# Neural-network predictions for real and hypothetical materials

AsHF4 in #14, F/H site exchange, charge: 0 | ML-r²SCAN+rVV10 | energy cost of swapping two nearby atoms 0.48 eV
LaDyAl2O6 in #31, Dy/La site exchange, charge: 0 | ML-DFT (r2SCAN) | energy cost of swapping two nearby atoms 0.30 eV
LaRh3Ga2 in #11, Rh/La site exchange, charge: 0 | ML-DFT (r2SCAN) | energy cost of swapping two nearby atoms 3.65 eV
HgMg3Se4 in P213, Hg and Mg on each other's sites, charge: 0 | ML-DFT (r2SCAN) | energy cost of swapping two nearby atoms 0.04 eV
bismuth(III) telluride in #166, Bi/Te site exchange, charge: 0 | ML-r²SCAN+rVV10 | energy cost of swapping two nearby atoms 1.26 eV
Li2PbZr3N4 in #166, Li/Zr site exchange, charge: 0 | ML-DFT (r2SCAN) | energy cost of swapping two nearby atoms 1.46 eV
PdZn3 in Pm-3m, Zn and Pd on each other's sites, charge: 0 | ML-DFT (r2SCAN) | energy cost of swapping two nearby atoms 0.52 eV
VWRhIr in #119, W/V site exchange, charge: 0 | ML-DFT (r2SCAN) | energy cost of swapping two nearby atoms 0.09 eV